# Approximate values from a learned model (not calculations)

ML-r2SCAN predicts that a EuSi2/ZnSe(001) Schottky contact has an interface energy of -0.82 J m-2.
ML-r2SCAN predicts that a Zr3In/4H-SiC(0001) Schottky contact has an interface energy of 0.54 J m-2.
ML-r2SCAN gives a CaAl2/3C-SiC(100) Schottky contact an interface energy of 1.83 J m-2.
ML-r2SCAN gives RhSn2 on F-terminated diamond(001) an interface energy of -3.17 J m-2.
ML-r2SCAN predicts that a NbS/AlP(110) Schottky contact has an interface energy of 0.51 J m-2.
ML-r2SCAN gives a HfRh3/ZnS(110) Schottky contact an interface energy of 0.58 J m-2.
ML-r2SCAN predicts that Hf5Ge3 on BeTe(110) has an interface energy of 0.77 J m-2.
ML-r2SCAN gives a HfNi2Si2/Si(100) Schottky contact, with interfacial Sr an interface energy of 1.06 J m-2.
ML-r2SCAN predicts that a ZrCr2/ZnS(110) Schottky contact has an interface energy of -0.15 J m-2.
ML-r2SCAN gives a RhBi/GaN(000-1) Schottky contact an interface energy of 1.72 J m-2.
ML-r2SCAN predicts that an YNi3/GaN(10-10) Schottky contact has an interface energy of 0.67 J m-2.
ML-r2SCAN gives a GdB6/InAlAs2(110) Schottky contact an interface energy of 0.94 J m-2.
ML-r2SCAN predicts that a Hf/AlGaAs2(110) Schottky contact has an interface energy of -0.32 J m-2.
ML-r2SCAN predicts that a Cr/Cd2SeTe(110) Schottky contact has an interface energy of 1.69 J m-2.
ML-r2SCAN predicts that a HfSn/Si(110) Schottky contact, with interfacial Ge has an interface energy of 0.41 J m-2.
ML-r2SCAN predicts that a RhO2/ZnO(10-10) Schottky contact has an interface energy of 1.48 J m-2.
ML-r2SCAN predicts that a Nb3Ge/ZnO(10-10) Schottky contact has an interface energy of 0.19 J m-2.
ML-r2SCAN gives a Cr3Si/6H-SiC(000-1) Schottky contact an interface energy of 2.78 J m-2.
ML-r2SCAN predicts that a VP4/AlN(10-10) Schottky contact has an interface energy of 2.21 J m-2.
ML-r2SCAN predicts that a Pd2Si/H-terminated diamond(100) Schottky contact has an interface energy of 1.57 J m-2.
ML-r2SCAN predicts that a PtSn2/Ge(111) Schottky contact has an interface energy of 0.61 J m-2.
ML-r2SCAN gives LaSi on InGaAs2(001) an interface energy of -0.88 J m-2.
ML-r2SCAN predicts that a Cu/GaSb(110) Schottky contact has an interface energy of 0.91 J m-2.
ML-r2SCAN gives a TiC/β-Ga2O3(001) Schottky contact an interface energy of -1.08 J m-2.
ML-r2SCAN gives VGe2 on GaAs(001) an interface energy of 1.12 J m-2.
ML-r2SCAN gives an YPt2/diamond(111) Schottky contact an interface energy of 3.65 J m-2.
ML-r2SCAN gives a Be4B/ZnO(000-1) Schottky contact an interface energy of -3.79 J m-2.
ML-r2SCAN gives a TiSe/GaAs(100) Schottky contact an interface energy of 0.75 J m-2.
ML-r2SCAN gives a Nb3Ga2/6H-SiC(0001) Schottky contact an interface energy of 2.23 J m-2.
ML-r2SCAN gives a Mo3S4/SiGe(110) Schottky contact an interface energy of 0.77 J m-2.
ML-r2SCAN gives a Cu/BAs(001) Schottky contact an interface energy of 1.14 J m-2.
ML-r2SCAN gives a MnB/4H-SiC(0001) Schottky contact an interface energy of 3.47 J m-2.